Estimates for ideal, clean interfaces

[estimated r²SCAN+rVV10] K(110) on MoN(10−11) (δ-MoN structure) (remark: this method has passed no lab check, and failed one on pairs that react): work of separation = 1.09 J/m²
[estimated r²SCAN+rVV10] cubic Ir(111)/cubic C(110) (remark: this method failed a lab check: work of separation): work of separation = 4.84 J/m²
[estimated r²SCAN+rVV10] P6222 NbSi2(10-11) on I41/a SrWO4(112) (remark: this method failed a lab check: work of separation): work of separation = 0.99 J/m²
[estimated r²SCAN+rVV10] Re(0001) on TaN-ended TaN(10−11) (tungsten carbide structure) (remark: this method has passed no lab check, and failed one on pairs that react): work of separation = 4.07 J/m²